Machine-learning estimates, not calculations

orthorhombic Ni2Si(100)/tetragonal Zr3GeO8(001) interface; ML-r2SCAN+rVV10 (remark: this method failed a lab check: work of separation); ideal work of separation (W_sep): 1.67 J/m^2
rhombohedral CrGeTe3(0001)/trigonal La2O2S(0001) interface; ML-r2SCAN+rVV10; ideal work of separation (W_sep): 0.46 J/m^2